Estimates for ideal, clean interfaces

{"compound": "KGa3(112) (I-4m2)/RbN3(001) (I4/mcm)", "method": "ML-predicted r²SCAN+rVV10", "work of separation [J/m²]": 0.4}
{"compound": "YbIn(111) (Pm-3m)/HoTl(110) (Pm-3m)", "method": "ML-predicted r²SCAN+rVV10", "work of separation [J/m²]": 1.9}
{"compound": "PbTe(110) (Fm-3m)/FeSi(100) (P2_13)", "method": "ML-predicted r²SCAN+rVV10", "work of separation [J/m²]": 1.5}
{"compound": "Ti2GaC(0001) (P6_3/mmc)/PdCu3(111) (Pm-3m)", "method": "ML-predicted r²SCAN+rVV10", "work of separation [J/m²]": 4.5}